In place of calculations or measurements, all entries below give a machine-learned model's estimate of what the named method would yield. Some random noise has been added.

According to surrogate HSE06, the total binding energy (energy released on assembling the neutral cluster from isolated neutral defects) for a dopant-vacancy complex of composition BZnV in Si (Fd-3m) equals 2.71 eV.
When a defect pair in SiGe (F-43m) with a single vanadium interstitial next to Pt on the Ge sublattice is treated with surrogate HSE06, the pair binding energy (energy of the isolated neutral defects minus that of the neutral pair) is about 1.92 eV.
Surrogate HSE06 puts the neutral-pair binding energy for Li occupying one Ge site paired with Ag substituting for Si at nearest-neighbour distance in SiGe, ordered as zinc blende (the real alloy is random) at 1.2 eV.
Our surrogate HSE06 estimate of the cluster binding energy (isolated neutral vacancy and dopants minus the neutral cluster) for the vacancy-centred InN2V cluster in germanium is 4.2 eV.
Going by surrogate HSE06, the complex binding energy (sum of the two neutral formation energies minus that of the neutral pair) for one Al atom in place of a host Ge atom and B at a site normally held by Ge on neighbouring sites in Ge (Fd-3m) should be 0.29 eV.
Question: For the In2N2V complex in silicon, what is the full dissociation energy (cost of separating the cluster into a vacancy and individual dopants, all neutral) in surrogate HSE06? Answer: about 7.78 eV.
Method: surrogate HSE06; property: binding energy (cost of moving the two defects far apart, all species neutral); structure: a single Cu atom replacing Si and a substitutional Ca atom on neighbouring sites in silicon; value: 2.2 eV.
